Machine-learning estimates, not calculations

| formula | method | remark | work of interfacial separation [J/m2] |
|---|---|---|---|
| rhombohedral NaScO2 (0001) with a cubic CoGa (110) overlayer | ML-estimated r2SCAN+rVV10 | this method failed a lab check: work of separation | 0.68 |
| cubic NaBr (100) with a TaN (10-10) [P-6m2] overlayer | ML-estimated r2SCAN+rVV10 | this method failed a lab check: work of separation | 0.3 |
| R-3m LaCuO2(01-12) on I4/mcm RbN3(100) | ML-estimated r2SCAN+rVV10 | - | 0.75 |
| cubic TiRu (100) with a tetragonal Ta4N5 (001) overlayer | ML-estimated r2SCAN+rVV10 | - | 3.65 |